Estimated by a model fitted to DFT

| Compound | Method | Remark | Interfacial work of separation [J m-2] |
|---|---|---|---|
| ScPt₃(100)/InP(110) stack | ML-r²SCAN+rVV10 | this method failed a lab check: work of separation | 2.64 |
| interface between La(111) and BaO-terminated BaZrO₃(001) | ML-r²SCAN+rVV10 | this method failed a lab check: a work of adhesion's change between two substrates | 1.09 |
| ZrB₁₂(100)/YRh₂(100) stack | ML-r²SCAN+rVV10 | - | 4.19 |
| AlB₂(0001)/Ba₃MgNb₂O₉(0001) stack | ML-r²SCAN+rVV10 | this method failed a lab check: work of separation | 1.53 |
| LuN(100)/TaON(100) stack | ML-r²SCAN+rVV10 | - | 1.45 |
| interface between Sn(100) and Si-terminated La₂SiO₅(010) | ML-r²SCAN+rVV10 | this method failed a lab check: a work of adhesion's change between two substrates | 0.47 |
| I41/amd Zr9S2(001) on Fm-3m PbSe(100) | ML-r²SCAN+rVV10 | this method failed a lab check: work of separation | 2.65 |
| Fm-3m Al(100) on Immm Na2PtO2(010) | ML-r²SCAN+rVV10 | this method failed a lab check: work of separation | 1.05 |
| Zr(0001) on Si-ended Mo5Si3(110) (W5Si3 structure) | ML-r²SCAN+rVV10 | this method has passed no lab check, and failed one on pairs that react | 3.71 |
| FeRh(111)/RbLaS₂(0001) stack | ML-r²SCAN+rVV10 | this method failed a lab check: work of separation | 0.35 |
| LaRu₂(110)/ScB₂(10-11) stack | ML-r²SCAN+rVV10 | - | 3.7 |
| TiAl(101) on ZrO2(110) (polar orthorhombic hafnia structure) | ML-r²SCAN+rVV10 | this method failed a lab check: a work of adhesion's change between two substrates | 2.02 |